Rough figures, taken from calculations and perturbed at random.

Estimated ideal work of separation (unrelaxed) for 1L h-BN in contact with zirconium ditelluride (approximate r2SCAN+rVV10): about 0.6 J/m^2.
What does approximate r2SCAN+rVV10 give for the ideal work of separation (unrelaxed) of 1L hafnium disulfide in contact with zirconium ditelluride? 0.42 J/m^2.
What does approximate r²SCAN give for the work of separation W_sep without relaxation of a-HfSiO4 with a Nb3Zr overlayer (remark: a learned potential made the glass)? about 2.38 J/m^2.
Here the ideal work of separation (unrelaxed) for 1L antimonene in contact with palladium(100) is given by approximate r2SCAN+rVV10 as 2.41 J/m^2.
Here the work of separation W_sep without relaxation for Sr3Nb on amorphous ZrO2 (remark: a learned potential made the glass) is given by approximate r²SCAN as 2.9 J/m^2.
Within approximate r²SCAN, the work of separation W_sep without relaxation for crystalline NbTiN2 on amorphous HfO2 with 4.5 O/nm² between them (remark: a learned potential made the glass) comes to 4.5 J/m^2.
Method: approximate r2SCAN+rVV10; property: ideal work of separation (unrelaxed); structure: 1L WSSe (S side down) in contact with gold(100); value: about 0.72 J/m^2.
Based on approximate r2SCAN+rVV10, the ideal work of separation (unrelaxed) for 1L h-BN in contact with gold(111) is estimated at about 0.18 J/m^2.
What does approximate r2SCAN+rVV10 give for the ideal work of separation (unrelaxed) of 1L phosphorene in contact with nickel ditelluride? about 0.4 J/m^2.
Based on approximate r²SCAN, the work of separation W_sep without relaxation for a-SiO2 with a Sr3Pt overlayer (remark: a learned potential made the glass) is estimated at about 2.50 J/m^2.
The approximate r2SCAN+rVV10 ideal work of separation (unrelaxed) for 1L zirconium nitride chloride in contact with silver(110) is 0.4 J/m^2.
The approximate r²SCAN number for the work of separation W_sep without relaxation of a-Al2O3 with a crystalline Ta3ZrN4 overlayer, interfacial oxygen 4.5 nm⁻² (remark: a learned potential made the glass) is 4.23 J/m^2.
